Neural-network predictions for real and hypothetical materials (not first-principles results):

Crystal  Symmetry  System  Method  Remark  Result
In11Zn9  P2/m  -  ML-DFT (r2SCAN)  -  ω_p,min 5.80 eV
BaLaAuO₃  Cmcm, No. 63  -  ML-DFT (r2SCAN)  -  r²SCAN energy gap without spin-orbit interaction 2.83 eV
Sr₃Ga₂N₄  C2/c, No. 15  native nitrogen interstitial (Nᵢ), Δμ at the growth limit of lowest defect ΔH_f  ML-r2SCAN with HSE06 band edges  further charges may be stable  defect formation energy ΔH_D,q (q = +2, E_F = E_V) 1.44 eV
Ag2MgTe3S  P1  -  ML-r2SCAN+rVV10  -  E_coh 2.98 eV per atom